Approximate values from a learned model for materials that may not exist (not first-principles results):

CaGdTiNbO7 in Imma, no. 74 was studied in ML-r2SCAN, where its ΔEf equals -3.41 eV atom⁻¹.

amorphous Be0.9Ge0.1O1.1 on monolayer WS2 was studied in ML-r2SCAN with hybrid band edges (remark: a learned potential made the glass; this method failed a lab check), where its conduction band discontinuity (Be0.9Ge0.1O1.1 relative to WS2) equals 2.70 eV.

Within ML-r2SCAN+rVV10, InMoN2 in C2/m is found to have a modulus of rigidity of 78 GPa.

Li5WO4N in Cmc21 was studied in ML-HSE06, where its high-frequency dielectric constant equals 3.32.

Within ML-r2SCAN+rVV10, the (10-14) surface of Mg3Al2S6 in R3 is found to have a surface energy σ of 0.69 J m⁻².

Sn(100)/LiGaO2(010) was studied in ML-r2SCAN+rVV10 (remark: this method failed a lab check), where its work of separation equals 0.85 J m⁻².

amorphous Zr-Ta-O (cation ratio Zr:Ta = 51:49) was studied in ML-r2SCAN with HSE06's shift (remark: a learned potential made the glass; this method failed a lab check), where its predicted Tauc-plot optical bandgap equals 4.79 eV.

Within ML-r2SCAN+rVV10, the Pnma PdSi(011)/Pnma SrY2O4(100) interface (remark: this method failed a lab check) is found to have a work of separation of 1.33 J m⁻².